strontium praseodymium oxide (SrPr2O4) in Fd-3m, cubic | ML-r²SCAN + SOC | valence spin splitting 0.0 meV
Br12Cl8S3Te2Zn25 in R3m, rhombohedral | ML-r²SCAN + SOC | valence spin splitting 0.0 meV